Estimates for ideal, clean interfaces

With surrogate r2SCAN+rVV10, we obtain for VN(100) on a Nb(110) substrate a work of separation per unit area of 3.27 J/m^2.
Calculations on I4/mcm Pt3Ge(112) on Cmcm ScGe(111) with surrogate r2SCAN+rVV10 yield a work of separation per unit area of 3.12 J/m^2.
Calculations on Ag₂F(101̄0) on a CaGa₄O₇(100) substrate with surrogate r2SCAN+rVV10 (remark: this method failed a lab check: work of separation) yield a work of separation per unit area of 1.3 J/m^2.
With surrogate r2SCAN+rVV10, we obtain for VTc(111) on a cubic GeTe(111) substrate (remark: this method failed a lab check: work of separation) a work of separation per unit area of 3.33 J/m^2.
With surrogate r2SCAN+rVV10, we obtain for Y₅Ge₃(0001) on a RbDyS₂(0001) substrate (remark: this method failed a lab check: work of separation) a work of separation per unit area of 1.08 J/m^2.
Calculations on LuMg(110) on a MgH₂(100) substrate with surrogate r2SCAN+rVV10 (remark: this method failed a lab check: work of separation) yield a work of separation per unit area of 1.71 J/m^2.
Calculations on AcOBr(001) on a SnO₂(100) substrate with surrogate r2SCAN+rVV10 yield a work of separation per unit area of 0.42 J/m^2.
Calculations on Zr₃O(112̄3) on a tetragonal YSi₂(103) substrate with surrogate r2SCAN+rVV10 yield a work of separation per unit area of 3.06 J/m^2.